Machine-learning estimates, not calculations

* low quartz (SiO2), complex formed by the hydrogen interstitial and silicon-site antimony (H_i–Sb_Si): surrogate hybrid DFT (HSE06) (remark: shallow levels aren't counted) transition level (2+/0) below Ec 5.11 eV
* zinc blende BAs, complex formed by the chlorine interstitial and boron-site titanium (Cl_i–Ti_B): estimated hybrid DFT (HSE06) (remark: shallow levels aren't counted) acceptor level (0/−) above Ev 1.55 eV